Surrogate-model predictions

* La2O2Se(0001) with a Ti3Se4(10-10) overlayer: surrogate r2SCAN+rVV10 (remark: this method failed a lab check: work of separation) work per unit area to separate the interface into two free surfaces 1.2 J m⁻²
* WB2(0001) with a BiTi8O7(010) overlayer: surrogate r2SCAN+rVV10 work per unit area to separate the interface into two free surfaces 3.52 J m⁻²
* Cu3Au(111) deposited on TaB(101): surrogate r2SCAN+rVV10 (remark: this method has passed no lab check, and failed one on pairs that react) reversible work per unit area to separate the interface into two free surfaces 3.47 J m⁻²
* Hf5Si3(0001) with a hexagonal La(0001) overlayer: surrogate r2SCAN+rVV10 work per unit area to separate the interface into two free surfaces 2.65 J m⁻²
* VB(010) with a TaN(11-20) [P-6m2] overlayer: surrogate r2SCAN+rVV10 work per unit area to separate the interface into two free surfaces 5.21 J m⁻²
* ZrNi3(0001) with a CrB4(001) overlayer: surrogate r2SCAN+rVV10 work per unit area to separate the interface into two free surfaces 5.07 J m⁻²
* KSmS2(10-14) with a ThSe(100) overlayer: surrogate r2SCAN+rVV10 (remark: this method failed a lab check: work of separation) work per unit area to separate the interface into two free surfaces 1.12 J m⁻²
* ZnCl2(100) with a Mg(0001) overlayer: surrogate r2SCAN+rVV10 (remark: this method failed a lab check: work of separation) work per unit area to separate the interface into two free surfaces 0.67 J m⁻²
* Fm-3m VN(100) on Fd-3m Si(100): surrogate r2SCAN+rVV10 (remark: this method failed a lab check: work of separation) work per unit area to separate the interface into two free surfaces 1.57 J m⁻²
* F-43m InSb(100) on C2/c SnNb2O6(001): surrogate r2SCAN+rVV10 work per unit area to separate the interface into two free surfaces 0.45 J m⁻²
* Fdd2 Au2O3(010) on I4/mmm RbAgO(110): surrogate r2SCAN+rVV10 work per unit area to separate the interface into two free surfaces 1.68 J m⁻²
* Pm-3m HoTl(100) on P-3m1 MgCl2(0001): surrogate r2SCAN+rVV10 (remark: this method failed a lab check: work of separation) work per unit area to separate the interface into two free surfaces 0.44 J m⁻²
* HfIr3(111) with a Ti3AlC2(0001) overlayer: surrogate r2SCAN+rVV10 work per unit area to separate the interface into two free surfaces 5.22 J m⁻²
* Imma Zn2SnO4(100) [spinel (110)] on R-3c PrAlO3(10-14): surrogate r2SCAN+rVV10 work per unit area to separate the interface into two free surfaces 1.78 J m⁻²
* Pnma Ru2Si(010) on P63/mmc Mg(0001): surrogate r2SCAN+rVV10 work per unit area to separate the interface into two free surfaces 2.9 J m⁻²
* Pm-3m BaNbO3(100) on Pmmm KAuO2(010): surrogate r2SCAN+rVV10 (remark: this method failed a lab check: work of separation) work per unit area to separate the interface into two free surfaces 0.71 J m⁻²
* V6Si5(011) with a VIr3(110) overlayer: surrogate r2SCAN+rVV10 work per unit area to separate the interface into two free surfaces 4.83 J m⁻²
* RuAl2(001) with a NbB2(10-11) overlayer: surrogate r2SCAN+rVV10 (remark: this method failed a lab check: work of separation) work per unit area to separate the interface into two free surfaces 2.83 J m⁻²
* KI(110) with a CuTe(001) overlayer: surrogate r2SCAN+rVV10 (remark: this method failed a lab check: work of separation) work per unit area to separate the interface into two free surfaces 0.17 J m⁻²
* Pd(111) deposited on OsB2(210): surrogate r2SCAN+rVV10 (remark: this method has passed no lab check, and failed one on pairs that react) reversible work per unit area to separate the interface into two free surfaces 3.7 J m⁻²
* Pt(100) with an Y4C5(100) overlayer: surrogate r2SCAN+rVV10 work per unit area to separate the interface into two free surfaces 3.28 J m⁻²
* Pnma YCuS2(100) on I4/mmm Ba3In2O6(001): surrogate r2SCAN+rVV10 work per unit area to separate the interface into two free surfaces 0.64 J m⁻²
* CaCO3(10-14) with a TaMoN(001) overlayer: surrogate r2SCAN+rVV10 (remark: this method failed a lab check: work of separation) work per unit area to separate the interface into two free surfaces 1.01 J m⁻²
* AuZn(100) with a Sb(01-15) overlayer: surrogate r2SCAN+rVV10 work per unit area to separate the interface into two free surfaces 1.18 J m⁻²